Machine-learning estimates, not calculations

Formula; Functional; Remark; Work of separation [J/m²]
TiRu(100) [Pm-3m]/InAs(100) [F-43m]; ML-estimated r2SCAN+rVV10; this method failed a lab check: work of separation; 3.36